# Machine-learning estimates for possibly hypothetical materials

When Cu2Ge2Th (Cm) is calculated with ML-DFT (r2SCAN), the E_f is -0.5 eV atom⁻¹. We ran ML-r2SCAN+rVV10 on AlBr8Rb3Tl4 (R-3m) and found that its CBM effective mass is 0.5 m₀. When the InxGa1−xP (x = 0.5625)/GaAs1−xSbx (x = 0.3125) interface, coherently strained to (001)-oriented InP is calculated with ML-HSE06 + spin-orbit coupling (remark: this method failed a lab check), the valence-band offset (first layer minus the second layer) is -0.6 eV. When AuGaO5Si (Pnnm) is calculated with ML-DFT (r2SCAN), the valence-band hole effective mass is 2.8 m₀. When tantalum dissolved at low concentration in bismuth (R-3m) is calculated with ML-r2SCAN+rVV10, the E_sol relative to the pure solute element is 3.2 eV. We ran ML-r2SCAN+D3 on glassy Ge19Sb24Se57 (at.%) (remark: a learned potential made the glass) and found that its energy of formation per atom is -0.2 eV atom⁻¹. We ran ML-DFT (r2SCAN) on As2CsGe2Ru4Y (P4/mmm) and found that its elastic shear modulus is 42 GPa. When amorphous Ta0.6Si0.4O2.3 on GaN is calculated with ML-r2SCAN with hybrid band edges (remark: a learned potential made the glass; this method failed a lab check), the CBO (insulator relative to the semiconductor) is 1.7 eV. We ran ML-r2SCAN+rVV10 with HSE06 band edges on cubic HfO2(111)/hexagonal InGaO3(0001) and found that its valence-band offset (film minus the substrate) is 0.5 eV. When glassy Si28As21Se51 (at.%) is calculated with ML-r2SCAN+rVV10 (remark: a learned potential made the glass), the density (d) is 3.5 g/cm³. We ran ML-DFT (r2SCAN) on N3SbSr2 (Cmce) and found that its CBM effective mass is 0.3 m₀. We ran ML-DFT (r2SCAN) on PdCu on AlN(10-10) and found that its specific interfacial energy is 2.2 J/m^2. We ran ML-r2SCAN with HSE06 band edges on a VP4/Si(001) stack (remark: this method failed a lab check) and found that its electron Schottky barrier is 0.4 eV. When amorphous SiO2/HfO2 with an oxide layer of 75% Gd and 25% La is calculated with ML-DFT (r2SCAN) (remark: a learned potential made the glass; this method failed a lab check; the HfO2 is largely crystalline), the ΔV_T is -0.51 V. We ran an ML model of a dielectric-dependent hybrid + spin-orbit coupling on BaTiO3/SrHfO3 on NaTa0.5Sb0.5O3(001) (remark: this method failed a lab check) and found that its valence-band offset (first layer minus the second layer) is 0.7 eV. We ran ML-r2SCAN+rVV10 on LaBi3S6 (R-3m) and found that its E_f is -0.9 eV atom⁻¹.